Machine-learning estimates

Task: estimate the ML-r²SCAN with HSE06 band edges result for a missing selenium atom in Li16Si7GePb8Se32 (No. 2) (remark: further charges may be stable).
Answer: acceptor ionization energy (-/0) 2.02 eV

Q: What does ML-HSE give for aluminum incorporated on the titanium sublattice in Ca3Mg5Ti6Cu4O26 (No. 38) (remark: further charges may be stable)?
A: The acceptor ionization energy (-/0) is 0.63 eV.

Q: What does ML-HSE give for antisite hydrogen on the fluorine sublattice in BaSr2MnPHF4 (No. 160) (remark: further charges may be stable)?
A: The acceptor ionization energy (-/0) is 1.19 eV.

Task: estimate the ML-r²SCAN with HSE06 band edges result for germanium incorporated on the phosphorus sublattice in PtSi3P2 (No. 1) (remark: further charges may be stable).
Answer: acceptor ionization energy (-/0) 0.00 eV

Q: What does ML-r²SCAN+rVV10 with HSE06 band edges give for carbon incorporated on the antimony sublattice in CdInSbTe (No. 160) (remark: further charges may be stable)?
A: The acceptor ionization energy (-/0) is 0.01 eV.

Task: estimate the ML-r²SCAN with HSE06 band edges result for beryllium incorporated on the aluminum sublattice in ordered Ga0.5Al1.5O3 (No. 2) (remark: further charges may be stable).
Answer: acceptor ionization energy (-/0) 1.75 eV

Q: What does ML-DD-RSH-CAM give for nitrogen incorporated on the selenium sublattice in Cu2InBSe4 (No. 82) (remark: further charges may be stable)?
A: The acceptor ionization energy (-/0) is 0.53 eV.

Task: estimate the ML-r²SCAN+rVV10 with HSE06 band edges result for cobalt incorporated on the copper sublattice in copper(I) dicyanamide (CuC2N3) (No. 63) (remark: further charges may be stable).
Answer: acceptor ionization energy (-/0) 3.32 eV